Estimates from a network trained on simulations for materials that may not exist (not first-principles results):

single-layer bismuth telluride/platinum(100) interface
functional: ML-r2SCAN+rVV10
work of separation without relaxation: 2.5 J/m²

U3CaSr4O12 (P-1)
functional: ML-r2SCAN+U
effective mass of electrons: 5 m_0

amorphous In67Ga16Sn11W6 oxide
functional: ML-r2SCAN with HSE06's shift
remark: a learned potential made the glass; this method failed a lab check
predicted Eg (Tauc): 2.6 eV

Sr27CrIr17 (P1)
functional: ML-r²SCAN
G: 18 GPa

FeAs3O8 (Cm)
functional: ML-r2SCAN+U
effective mass of electrons: 14 m_0

PbZrGeO5 (C2/c)
functional: ML-HSE
predicted band gap: 4.4 eV

SbTa gate on amorphous zirconia
functional: ML-r²SCAN
remark: a learned potential made the glass; this method failed a lab check
effective metal work function: 4.5 eV

Tl2RbI3 (I4/mmm)
functional: ML-r2SCAN+rVV10
predicted band gap: 2.9 eV